We used a machine-learned model to estimate what the named method would give for every value below; these are not calculations or measurements. Some random noise has been added.

Using estimated r2SCAN meta-GGA, we find that the relaxed work of separation (impurity left on the energetically preferred surface) for the Ir(111)/TiN(110) junction incorporating Zr at an areal density of 2.4 nm^-2 (remark: not checked against measurements) is 2.8 J m-2.
The impurity-modified work of separation obtained with estimated r²SCAN+rVV10 for Cu(001) in contact with Ta-terminated TaB₂(0001) across an interface containing Al at a coverage of 0.90 ML (remark: this method has passed no lab check, and failed one on pairs that react) is 3.8 J m-2.
For the V(110)/polar orthorhombic hafnia-structured ZrO₂(110) junction incorporating 10.8 Zr atoms per square nanometre (remark: this method failed a lab check: a work of adhesion's change between two substrates), we find the estimated r²SCAN+rVV10 film-substrate work of separation (including relaxation, with the impurity remaining on the surface where it is more stable) to be 2.12 J m-2.
The estimated r²SCAN+rVV10 functional places the relaxed adhesion energy (work per area to split the interface, minimized over which surface keeps the impurity) for α-cristobalite-structured SiO₂(001) coated with Tl(0001), with F at 0.83 monolayer coverage at the boundary (remark: this method failed a lab check: a work of adhesion's change between two substrates) at 1.86 J m-2.
For Au(001) deposited over 1.2e15 atoms/cm² of H on Al-terminated Nb₂AlC(0001) (remark: this method has passed no lab check, and failed one on pairs that react), the estimated r²SCAN+rVV10 interfacial work of separation is 1.7 J m-2.
Estimated r²SCAN+rVV10 | the interface between Mg(0001) and TiC(001) containing 13.6 O atoms per square nanometre (remark: this method has passed no lab check, and failed one on pairs that react) | interfacial work of separation | 0.31 J m-2
Note that the estimated r2SCAN meta-GGA relaxed work of separation (impurity left on the energetically preferred surface) for a film of Ir(111) on Al-terminated Ti₃AlC₂(0001) with 7.0e14 Zr atoms per square centimetre at the interface (remark: not checked against measurements) is about 2.5 J m-2.
For the Pb(001)/WSi₂(110) junction incorporating C at 1/2 monolayer coverage (remark: this method has passed no lab check, and failed one on pairs that react), estimated r²SCAN+rVV10 gives the impurity-modified work of separation as 1.2 J m-2.
Evaluating the film-substrate work of separation (including relaxation, with the impurity remaining on the surface where it is more stable) for an overlayer of Au(111) on V-terminated SrVO₃(001) with 10.3 S atoms per square nanometre at the buried interface (remark: this method has passed no lab check, and failed one on pairs that react) with estimated r²SCAN+rVV10 gives about 1.0 J m-2.
Using estimated r2SCAN meta-GGA, we find that the relaxed separation work (lower of the values for leaving the impurity on the film or on the substrate) for a layer of NiAl(110) on a substrate of B-terminated ZrB₂(0001) with 9.2 atoms/nm² of N sandwiched between them (remark: not checked against measurements) is 1.1 J m-2.
Using estimated r²SCAN+rVV10, we find that the relaxed work of separation for the Pb(001)/Ta-terminated TaB₂(0001) interface with 12.1 atoms of O per square nanometre (remark: this method has passed no lab check, and failed one on pairs that react) is 0.6 J m-2.
